a ZrVSb2(102) slab (space group P4/mmm, tetragonal) was studied in ML-r²SCAN, where its work function φ equals 4.27 eV.
MgBiGaF6 (space group C2) was studied in ML-r²SCAN+U (remark: without LO-TO splitting), where its highest Γ-point phonon frequency equals 484 cm⁻¹.
the junction between β-(AlxGa1−x)2O3 (x = 0.75) and β-AlxIn1−xGaO3 (x = 0.5) on β-InGaO3(010) was studied in an ML model of a dielectric-dependent hybrid + spin-orbit coupling (remark: this method failed a lab check), where its conduction band discontinuity ΔEc (positive if higher in β-Al0.5In0.5GaO3) equals -1.24 eV.
Within ML-r²SCAN, amorphous SiO2/HfO2 with an oxide layer of 50% Nb and 50% Pm (remark: a learned potential made the glass; this method failed a lab check; the HfO2 is largely crystalline) is found to have a threshold voltage shift of -0.288 V.